Machine-learning estimates, not calculations

CuAl2 (110) (I4/mcm) covered by Y5Si3 (10-10) (P6_3/mcm) by ML-r2SCAN+rVV10 → ideal work of separation (W_sep) 2.5 J/m²